Estimates for ideal, clean interfaces

a cubic VN (100)/cubic ScPd₃ (100) stack was studied in estimated r2SCAN+rVV10, where its interface separation energy equals 2.65 J/m2.